1. MgTi4Ni5 (Pmmm), (101) surface: ML-RPBE adsorption energy of O by RPBE -2.32 eV
2. YRh2Sn3 (P6/mmm), (20-21) surface: ML-RPBE adsorption energy of S by RPBE -1.56 eV
3. HfSb$_2$ (#129), (104) surface: ML-r2SCAN meta-GGA adsorption energy of F by r2SCAN -2.13 eV
4. Y$_8$Sb$_2$Te$_3$AsC (#166), (01$\bar{1}$5) surface: ML-r2SCAN meta-GGA adsorption energy of F by r2SCAN -3.15 eV
5. Ti$_2$MnFe (#225), (331) surface: ML-RPBE adsorption energy of N by RPBE -2.07 eV
6. Sc2CoAgC (P4/mmm), (001) surface: ML-BEEF-vdW, on RPBE's structures adsorption energy of O by BEEF-vdW -2.53 eV
7. HfNi$_3$H (#221), (111) surface: ML-r2SCAN meta-GGA adsorption energy of F by r2SCAN -1.74 eV
8. Zn$_2$InBiSe$_5$ (#194), (20$\bar{2}$1) surface: an ML model of the study of adsorption in HSE06 (starting from r²SCAN's structures) adsorption energy of H2O by HSE06 -0.72 eV
9. Mg$_3$GaSn$_2$Rh$_6$ (#189), (10$\bar{1}$0) surface: ML-RPBE adsorption energy of Cl by RPBE -1.29 eV
10. Cs2RhS (P21/c), (010) surface: ML-RPBE adsorption energy of H by RPBE -0.11 eV
11. TbV$_7$Cd$_3$Pd$_2$Pt (#139), (116) surface: ML-RPBE adsorption energy of H by RPBE -0.73 eV
12. AlZnHg8Pt8 (Fd-3m), (311) surface: ML-BEEF-vdW, on RPBE's structures adsorption energy of O by BEEF-vdW 0.48 eV
13. VFe$_2$P (#139), (110) surface: ML-RPBE adsorption energy of N by RPBE -1.06 eV
14. ScMgCu$_4$ (#216), (100) surface: an ML model of the study of adsorption in HSE06+D4 (starting from r²SCAN's structures) adsorption energy of O by HSE06+D4 -2.15 eV
15. Sc$_3$ZrCN$_3$ (#221), (100) surface: ML-RPBE adsorption energy of CO by RPBE -1.23 eV
16. Pd$_5$Se$_8$ (#216), (111) surface: ML-RPBE adsorption energy of H by RPBE 0.02 eV